Estimates, from a fitted model

Columns: ML-estimated bulk modulus K [GPa]; ML-estimated atomic volume [Å^3]
Ba2CuH4 (Pnma, No. 62), 30.8 17.2
Sr3CrGdO6, 125 14.3
Tm3Fe5O12, 164 11.6
Ni2Mo3C0.2N0.8, 341 12.1
Zr2Te4I2S11, 22.2 27
triberyllium diphosphide (Be3P2), 98 12.8
Cd3Fe2Ge3O12, 155 11.7
EuGe3Ru (I4mm, No. 107), 82 19.6
Mg0.81Zn0.19Cr2O4, 197 10.3
potassium hexafluorostannate(IV) (K2SnF6), 26.3 15.2
Lu2Ir4O11, 205 11.7
ZrAlCo, 137 15.8
VGeO4, 184 10.0
Cs3TeH, 11.6 42
Nd5S9, 83 22
Ag0.99In0.01 (Fm-3m, No. 225), 103 17.1
RbTb, 8.4 56
Cs2LiBe2H7, 15.4 15.8
Ba2CaCu2Bi2O8, 65 15.4
chromium diselenide (CrSe2), 42.8 19.7
Rb2BeSi2O6, 67 14.6
Ta0.5Ti2.5AlC2, 174 12.7
TiCr2Fe2SnO12, 105 12.8
SrZnSe2, 48.4 26
SrCr2S4, 75 19.7
ZrRh12, 251 14.3
OP, 12.5 16.6
Ag3Mo12AsO40, 67 13.7
Sc2.7Ni2Tl0.3, 95 17.6
Na0.9Li0.1, 7.3 37
Yb5Gd7, 20.9 39
SmCO3, 104 12.1